Machine-learning estimates, not calculations

Crystal  Space group  Case  Theory  Remark  Result
4H-carborundum  -  complex formed by a magnesium dopant on a silicon site and a vanadium dopant on a carbon site  ML-estimated HSE06  -  Eb ((Mg_Si–vanadium_C)^- formed from Mg_Si^2- + vanadium_C^+, > 0 is attractive) 1.84 eV
HfSiO4  I41/amd  Ag_Hf-Al_Si pair  ML-estimated HSE06  -  binding energy (positive if they attract) (Ag_Hf(0) + Al_Si(0) → Ag_Hf–Al_Si(0)) 0.7 eV
C  Fd-3m  Na interstitial directly beside a vacant C site  surrogate HSE06  -  binding energy (positive if they attract) (between neutral defects) 7.33 eV
zinc-blende GaAs  -  complex of the Se_As substitutional defect and Na at an interstitial site at nearest-neighbour separation  estimated HSE06  shallow levels aren't counted  +2/0 level relative to the VBM 1.18 eV